TbAs(100)/SrCN₂(112̄0) was studied in ML-r²SCAN+rVV10 with HSE06 band edges (remark: this method failed a lab check; 4f levels left out), where its n-type barrier height equals 1.83 eV.